Estimates, from a fitted model

For each compound: ML-estimated incompressibility [GPa]; ML-estimated Debye θ [K]; ML-estimated melting temperature [kelvin]; ML-estimated total thermal conductivity [W/(m K)]
MgSnSb2: 44, 220, 786, 4.02
Sn4Se2O: 37, 190, 817, 0.86
Ta1.73Zr0.27C0.963: 250, 420, 3152, 31.1
AgSbO2H2: 28, 210, 598, 0.90
Ti(WO4)2: 79, 340, 1591, 3.70
tetragonal Ba3O4 (P4_2/mbc, tetragonal): 67, 260, 1556, 1.32
Br0.85I0.15: 9, 120, 358, 0.56
cesium trifluoride: 14, 140, 437, 0.74